Approximate values from a learned model for materials that may not exist.

rhombohedral potassium thallium gallium bromide KTlGa2Br8 in R-3; ML-r²SCAN+rVV10; electron effective mass m* 0.6 m₀
monoclinic PrB3O6 in C2, (10-1) surface; ML-r²SCAN+rVV10; surface energy 0.9 J/m²
a-Al2O3-Sc2O3-SiO2 (42.1 mol% Sc2O3 and 13.1 mol% SiO2, balance Al2O3); ML-HSE06 (remark: a learned potential made the glass); predicted bandgap energy with band tails included 5.3 eV
rhombohedral intermetallic Y2Pd2Zn15 in R-3m, (11-20) surface; ML-r2SCAN; WF 4.1 eV